Within ML-r2SCAN, intermetallic Mg12RuIn6 [R-3] is found to have a plasma frequency of 4.03 eV.
Within ML-r2SCAN, intermetallic Sc3PdGa2 [P4/mmm] is found to have a plasma frequency of 3.76 eV.